Machine-learning estimates for materials that may not exist:

an ML model of the study of adsorption in HSE06 (starting from r²SCAN's structures) run on monoclinic Ba2O(O2) (C2/m), (310) slab finished: H2O adsorption energy (HSE06) = -0.81 eV
ML-RPBE run on monoclinic gallium(III) sulfide(001) surface (P2_1/c) finished: RPBE-calculated adsorption energy E_ads for CO = -0.02 eV
ML-RPBE run on rhombohedral Mo4SiAl2(11-20) surface (R-3m) finished: DFT-RPBE adsorption energy E_ads of N = -1.27 eV
ML-r²SCAN run on monoclinic Mg2FeHf3N6(100) surface (C2/m) finished: OH adsorption energy (r2SCAN) = -0.84 eV
ML-RPBE run on Ca2ZrO4 (I4/mmm), (001) surface finished: DFT-RPBE adsorption energy E_ads of H = 1.08 eV
ML-RPBE run on Hf9Ni4B (P63/mmc), (11-23) surface finished: DFT-RPBE adsorption energy E_ads of O = -3.27 eV
ML-RPBE run on orthorhombic ScZn2Ge2(151) surface (Cmcm) finished: DFT-RPBE adsorption energy E_ads of Cl = -1.53 eV
ML-RPBE run on CdAlSbSe (R3m), (02-21) surface finished: DFT-RPBE adsorption energy E_ads of H = 0.45 eV